These notes report only estimates from a machine-learned model of what the named methods would give, not calculations or measurements. Some random noise has been added.

According to ML-DFT-HSE06, the binding energy E_b (neutral defects, positive = bound) for the molybdenum–cobalt complex (Mo_i–Co_i) in diamond-cubic Ge equals 1.6 eV.
ML-DFT-HSE06 predicts the interstitial trapping energy for an extra Li atom between lattice sites attached to the vacancy-centred TeV cluster in diamond cubic Si (Fd-3m) (remark: all defects neutral) to be 1.82 eV.
Within ML-DFT-HSE06, the pairing energy for neutral pair from neutral constituents (positive if bound) for the Ba-vacancy pair (Ba_Ge–V_Ge) in zincblende Si0.5Ge0.5 (compositionally ordered alloy) comes to 3.0 eV.
Note on Cl on Si's site next to Sb on Si's site in diamond cubic Si (Fd-3m): binding energy (positive if they attract) (between neutral defects) with ML-DFT-HSE06 is about 1.4 eV.
Within the ML-DFT-HSE06 approximation, the complex binding energy (neutral pair from neutral constituents, > 0 is attractive) for Ru_Si-V_Si in zincblende SiGe (ordered arrangement of the alloy atoms) takes the value 0.64 eV.
For the fluorine–iron complex (F(Si)–Fe(i)) in diamond cubic Si, the pairing energy (neutral defects, positive if bound) expected from ML-DFT-HSE06 is about 2.56 eV.
Going by ML-DFT-HSE06, the cluster binding energy (isolated neutral vacancy and dopants minus the neutral cluster) for a dopant-vacancy complex of composition Mg3BV in Si (silicon) should be 5.39 eV.
[ML-DFT-HSE06] The Eb for neutral pair from neutral constituents (energy cost of separating the pair) for a complex of a monovacancy and substitutional La in Ge is 2.94 eV.
The entry for a pair made of substitutional Sr and interstitial Zr in diamond cubic elemental silicon records the ML-DFT-HSE06 Eb for neutral pair from neutral constituents (energy cost of separating the pair) as 2.3 eV.
The ML-DFT-HSE06 functional places the E_bind for neutral defects (isolated defects minus complex) for Zr on the Si site neighboring Ru on the Si site in zincblende Si0.5Ge0.5 (an ordered alloy) at about 0.6 eV.
Checked the ML-DFT-HSE06 binding energy (positive if they attract) (between neutral defects) for Mg on Ge's site next to Mn on Ge's site in diamond-cubic Ge (Fd-3m) and got 0.69 eV.
For a defect pair of Fe on the Ge site and H on the Si site in zinc-blende SiGe (ordered alloy phase), ML-DFT-HSE06 gives the complex binding energy (neutral defects, isolated defects minus complex) as about 1.9 eV.
For a system consisting of a Se–Ag defect pair (Se_Si–Ag_i) in diamond cubic silicon (Fd-3m, No. 227), the ML-DFT-HSE06 E_bind (positive means attraction) for neutral pair from neutral constituents is 0.5 eV.
For a C$_\text{Ge}$-Hf$_\text{i}$ pair in zinc-blende SiGe (No. 216, alloy with ordered site occupancy), we find the ML-DFT-HSE06 binding energy (positive if they attract) (between neutral defects) to be 0.8 eV.
This section concerns Ge on a lattice site next to Sc at an interstitial site in silicon-I, whose binding energy (neutral defects, positive means attraction) in ML-DFT-HSE06 is 0.0 eV.
Note on the Li_i–Zn_Ge pair in Ge: E_bind (positive means attraction) for neutral defects with ML-DFT-HSE06 is 1.5 eV.
